Surrogate-model predictions

When a complex of a C atom occupying an O site and Lu replacing a Zr atom in monoclinic ZrO2 is calculated with estimated HSE06 (remark: shallow levels aren't counted), the 0/-3 thermodynamic level below the CBM is 1.87 eV. When a single Sn atom replacing Hf as a nearest neighbour of O on the Hf sublattice in monoclinic HfO2 is calculated with ML-HSE06 (remark: shallow levels aren't counted), the distance of the -2/-3 level below the conduction band is 1.39 eV. When Ti on the Si site next to interstitial Na in 4H-SiC is calculated with estimated HSE06 (remark: shallow levels aren't counted), the transition level below conduction band (+1/0) is 0.7 eV.